Values estimated by a neural network for materials that may not exist (not first-principles results):

With an ML model of the study of adsorption in HSE06+D4 (starting from r2SCAN's structures), we obtain for Fr2Pu2O7 (110) (C2/m) an adsorption energy of F by HSE06+D4 of 0.89 eV.
With ML-r2SCAN+rVV10 with HSE06 band edges, we obtain for Pd(001) on LiAlO2(100) (γ-LiAlO2 structure) an electron barrier of 2.80 eV.
With ML-r2SCAN+rVV10 with HSE06 band edges, we obtain for AgMg(110) bonded to boron oxide (01−11) (trigonal boria type) an electron barrier of 2.38 eV.
Calculations on substitutional Te on the P site (Te_P) in Li10ZnP4 (P-43m) with ML-DD-RSH-CAM (remark: further charges may be stable) yield a transition level above valence band (+1/0) of 2.29 eV.
Calculations on V(110) on HfSiO4(100) (zircon structure) with ML-r2SCAN+rVV10 with HSE06 band edges yield an electron barrier of 2.39 eV.
With ML-r2SCAN+rVV10 with HSE06 band edges, we obtain for Li on Mg's site in MgCd4Te5 (I-4m2) (in the growth that favours it most) (remark: further charges may be stable) a formation energy with Fermi level in mid gap of 0.17 eV.
With ML-HSE06, we obtain for CrPu2S6 (C2/m) an estimated band gap of 0.00 eV.
Calculations on SrSnF4 (P4/nmm) with ML-r2SCAN+rVV10 yield a hole mass of 2.37 m_e.
Calculations on Na2GeAs2 (130) (Ibam) with ML-r²SCAN yield an ionization potential of 3.48 eV.
Calculations on Sb on Sn's site in BaSnF6 (R-3) with ML-HSE06 (remark: further charges may be stable) yield a transition level above valence band (+1/0) of 5.69 eV.
Calculations on HgGeS (Pmmn) with ML-r2SCAN+rVV10 yield a shear modulus of 11.0 GPa.
With ML-r2SCAN+rVV10 with HSE06 band edges, we obtain for P-3m1 Ta2C(01-11) on I4/mmm Pr2O2Te(103) (remark: this method failed a lab check; 4f levels left out) an electron barrier of 0.73 eV.
With ML-HSE06 with spin–orbit coupling, we obtain for the junction between germanium and In0.375Ga0.625As0.375Sb0.625 on InAs(001) (remark: this method failed a lab check) a hole barrier from the first layer into the second of 0.34 eV.
Calculations on a neutral vacancy on the Mo sublattice (V_Mo) in Hf7Mo(P2O7)8 (P1) (Mo-rich conditions) with ML-r²SCAN yield a formation energy of 9.97 eV.
Calculations on Ba12Ni3PIrRh4 (Cmm2) with ML-r²SCAN yield a shear modulus of 10.3 GPa.
Calculations on amorphous Ag59Y41 oxide with ML-r2SCAN+rVV10 (remark: a learned potential made the glass) yield a Young's modulus of 75 GPa.
With ML-r2SCAN+rVV10, we obtain for amorphous Ti21Te79 (remark: a learned potential made the glass) a density of 5.36 g/cm³.
Calculations on amorphous In60P26Si14 oxide with ML-r2SCAN+rVV10 (remark: a learned potential made the glass) yield a formation energy of -2.20 eV/atom.
With ML-HSE06, we obtain for C4Br6DyFO6 (11-1) (C2/m) (from the bulk band edges) (remark: 4f levels left out) an ionization potential of 7.70 eV.
With ML-r2SCAN+rVV10 with HSE06 band edges, we obtain for a P63/mmc lutetium(0001) contact on R-3m boron subarsenide (01-12) (remark: this method failed a lab check) an electron barrier of 1.14 eV.
With ML-r2SCAN+U+rVV10, we obtain for CoSeO3·H2O (P21/c) an estimated band gap of 3.52 eV.
Calculations on Si0.55Ti0.27Ga0.18O1.91 glass with ML-r²SCAN (remark: a learned potential made the glass) yield an estimated gap with tail states of 3.24 eV.
Calculations on Fe6Pu2K (Fm-3m) with ML-r²SCAN yield a bulk modulus of 63 GPa.
Calculations on K7Na3Cd4I11Br7 (P1) with ML-r2SCAN+rVV10 yield a formation energy of -1.38 eV/atom.
Calculations on Ag5ScH8 (C2) with ML-r²SCAN yield a shear modulus of 15.0 GPa.
With ML-HSE06, we obtain for KAl3SnP4 (P63mc) an estimated band gap of 1.51 eV.
Calculations on iron(110) bonded to hafnium monosilicide (210) (FeB type) with ML-r2SCAN+rVV10 (remark: this method failed a lab check) yield a work of separation of 3.73 J/m².
With ML-r²SCAN, we obtain for V14WAl (Cmmm) a bulk modulus of 168 GPa.
With ML-HSE06, we obtain for S0.49Se0.33Ge0.09Al0.09 glass (remark: a learned potential made the glass) an estimated gap without tail states of 2.44 eV.
Calculations on B14S5 (Cm) with ML-r²SCAN yield an electronic permittivity by r2SCAN of 6.61.
With ML-r2SCAN+U, we obtain for ZrSnGeO6 (P42nm) a bulk modulus of 220 GPa.
Calculations on Ag2PoI4 (I4/m) with ML-r2SCAN and r2SCAN+rVV10 yield a static dielectric constant of 11.7.